Rough figures, taken from calculations and perturbed at random.

For a system consisting of Mg2Er on 4H-SiC(000-1) (remark: this method failed its lab check; 4f levels left out), the approximate r2SCAN with HSE06 band edges hole barrier is 1.5 eV.
For gadolinium diboride deposited on c-BN (001) (remark: this method failed its lab check; 4f levels left out), the hole barrier expected from approximate r2SCAN with HSE06 band edges is about 3.0 eV.
Based on approximate r2SCAN+rVV10 with HSE06 band edges, the hole barrier for tetragonal InGaAs₂ (100) [zincblende (110)] covered by cubic Co₂MnGe (110) (remark: this method failed a lab check: a barrier's change between two metals on one substrate) is estimated at about 0.5 eV.
Within approximate r2SCAN+rVV10 with HSE06 band edges, the hole barrier for Pm-3m NiAl(110) on Pmn21 Te2SO7(110) (remark: this method failed a lab check: a barrier's change between two metals on one substrate) comes to 2.6 eV.
